Estimates from a network trained on simulations for possibly hypothetical materials:

According to ML-r2SCAN+rVV10, LuBi3O4Cl4 in P-1 has a shear modulus of 30.6 GPa. According to ML-r2SCAN, ScZr2Ir9 in C2 has a shear modulus of 144 GPa.